At the ML-r²SCAN with hybrid band edges level, a GaN channel with an a-Tm0.9Nb0.1O1.6 dielectric (remark: a learned potential made the glass; this method failed a lab check; 4f levels left out) shows a conduction band discontinuity (Tm0.9Nb0.1O1.6 relative to GaN) of 1.38 eV.
At the ML-r²SCAN with hybrid band edges level, a GaN channel with an a-In0.8Al0.2O1.5 dielectric (remark: a learned potential made the glass; this method failed a lab check) shows a conduction band discontinuity (In0.8Al0.2O1.5 relative to GaN) of -1.19 eV.
According to ML-r²SCAN with hybrid band edges, amorphous Zr0.7Hf0.3O1.22N0.52 on GaN (remark: a learned potential made the glass; this method failed a lab check) has a conduction band discontinuity (Zr0.7Hf0.3O1.22N0.52 relative to GaN) of 0.71 eV.
According to ML-r²SCAN with hybrid band edges, a 4H-SiC channel with an a-Zr0.9Y0.1O1.95 dielectric (remark: a learned potential made the glass; this method failed a lab check) has a conduction band discontinuity (Zr0.9Y0.1O1.95 relative to 4H-SiC) of 0.29 eV.